{"formula": "cubic ordered Al0.75Ga0.25P", "sg": "P-43m, No. 215", "xc": "ML-r2SCAN", "static dielectric constant ε0": 10.1}
{"formula": "triclinic CrMg2LaN4", "sg": "P-1, No. 2", "xc": "ML-r2SCAN", "optical dielectric constant calculated with r2SCAN": 7.68}
{"formula": "monoclinic Ta5ZrC6", "sg": "C2/m, No. 12", "case": "(100) facet", "xc": "ML-RPBE", "Ead of C using RPBE [eV]": 3.09}
{"formula": "tetragonal In2Ba4Te2O5", "sg": "P4/mbm, No. 127", "case": "vacant Te site", "xc": "ML-r2SCAN+rVV10 with HSE06 band edges", "remark": "further charges may be stable", "transition level ε(0/-) measured from the VBM [eV]": 2.01}